Compound  Space group  Method  Result
MnP2S8  P-4n2  ML-r2SCAN+rVV10 shifted to the HSE06 gap  birefringence at a wavelength of 589 nm 0.52
monoclinic AgScSrTe₃  P2₁/m, No. 11  ML-r2SCAN+rVV10  width of the largest phonon bandgap 6 cm-1
GdSi4NiC3  P4/nmm  ML-r2SCAN meta-GGA  magnetisation μ0M 0.005 T
rhombohedral IrLa₂Rb₂O₇  R3̄c, No. 167  ML-r2SCAN meta-GGA  cell volume per atom 16.7 Å^3/atom
triclinic C₈H₁₂ClNO₆  P1̄, No. 2  ML-r2SCAN meta-GGA  ΔE(VB1–VB2) 0.024 eV
Ti2Ta2O9  C2/m  ML-r2SCAN meta-GGA  band gap Eg neglecting spin-orbit coupling (r2SCAN) 2.80 eV
tetragonal HgBeSi₂As₄  I4̄, No. 82  ML-r2SCAN shifted to the HSE06 gap  birefringence at a wavelength of 589 nm 0.132
tetragonal AuCu₁₄Si  I4/mmm, No. 139  ML-r2SCAN meta-GGA  energy of the lowest non-ferromagnetic order relative to the ferromagnetic state -1 meV per magnetic atom
KSrBi  Pnma  ML-r2SCAN+rVV10 shifted to the HSE06 gap  index of refraction at 589 nm 3.54
monoclinic Ga₄Zn₂Hf₃  C2/m, No. 12  ML-r2SCAN meta-GGA  reflectance at 650 nm 50.7 %
P6/mmm YGa2(0001) on Pm-3m SrTl(110)  -  ML-r2SCAN+rVV10  interfacial contact potential 1.04 eV
trigonal Nb₂MnGe₂Te₁₁  P3̄m1, No. 164  ML-r2SCAN+rVV10  rms band velocity at the Fermi level 3.16 ×10⁵ m/s